Estimates, from a fitted model

# ML-estimated band gap [eV]; ML-estimated formation energy [eV atom⁻¹]; ML-estimated elastic modulus [GPa]
Ca₃Cu₂(FO₂)₂: 1.7 -2.6 147
Cs₂SeS₄: 2.3 -0.76 16.8
RbCuTe₄: 0.62 -0.37 28.0
Rb₁.₂GePAu₁.₈Se₇: 1.9 -0.41 28.2
rhombohedral NdKO₂ (R-3m, no. 166): 5.1 -2.9 115
KBaGaS₃: 3.7 -1.7 39.4
NdNiB₃O₇: 4.2 -2.8 236
Ag₀.₉₄Na₀.₀₆BiP₂S₆: 1.7 -0.32 42.9
Yb₂MnS₄: 2.2 -1.8 67
Fe2(TeS3)3: 1.3 -0.19 37.0
TbPO₃: 5.5 -3.2 121
Mg0.2Cu0.8Br2: 1.6 -0.74 21.7
Cr₂GeO₄: 2.3 -2.1 170
Na₂ZnSnS₄: 2.6 -1.0 28.2
SmMn₃N₃: 0.9 -0.9 197
Al5Sb2As3: 1.7 -0.45 92
Al₂BP₃O₁₂: 8.3 -2.9 87
Cu₁.₈₇Ag₀.₁₃SnS₃: 1.1 -0.41 66
Rb3Nd3Ge2Se8S2: 2.3 -1.5 35.9
Te₁₂P₈S₃: 1.4 -0.02 22.2
Zn₀.₅Fe₀.₅S: 1.8 -0.78 76
Ba₃Ti₇Zn₃O₂₁: 3.4 -3.1 167
Ba₃Dy₂P₄O₁₆: 6.9 -3.3 98
Cs₂CuCl₂.₆₁Br₁.₃₉: 1.9 -1.6 15.9